Machine-learning estimates, not calculations

According to ML-HSE06, sodium replacing zirconium paired with tungsten replacing hafnium in HfZrO₄ (HZO) [Pc] (an ordered alloy) has a binding energy (positive if they attract) (Na_Zr(-1) + W_Hf(+2) → Na_Zr–W_Hf(+1)) of 0.74 eV.
According to ML-HSE06, a vacancy of Hf next to interstitial Cu in HfO2 [Pca21] has a binding energy (positive if they attract) (between neutral defects) of 7.15 eV.
According to surrogate HSE06, Al on Zr's site next to interstitial Mn in monoclinic ZrO2 [P21/c] has a binding energy (positive if they attract) (Al_Zr(-1) + Mn_i(+4) → Al_Zr–Mn_i(+3)) of 2.09 eV.
According to ML-predicted HSE06, Cu on B's site next to S on N's site in h-BN [P63/mmc] has a binding energy (positive if they attract) (Cu_B(-2) + S_N(+1) → Cu_B–S_N(-1)) of 3.21 eV.
At the ML-predicted HSE06 level, chlorine replacing silicon paired with tellurium replacing silicon in 4H-silicon carbide [P6₃mc] shows a binding energy (positive if they attract) (Fermi level at the valence band's top) of -2.35 eV.
At the ML-HSE06 level, titanium replacing aluminum paired with copper in an interstitial position in α-aluminium oxide shows a binding energy (positive if they attract) (Ti_Al(-1) + Cu_i(-1) → Ti_Al–Cu_i(-2)) of 0.59 eV.
According to ML-HSE06, scandium replacing gallium paired with a vacant oxygen site in beta-gallia [C2/m] has a binding energy (positive if they attract) (Sc_Ga(0) + v_O(0) → Sc_Ga–v_O(0)) of -0.17 eV.
According to ML-estimated HSE06, calcium replacing silicon paired with a vacant silicon site in alpha-quartz silicon dioxide has a binding energy (positive if they attract) (Ca_Si(-1) + v_Si(0) → Ca_Si–v_Si(-1)) of 3.53 eV.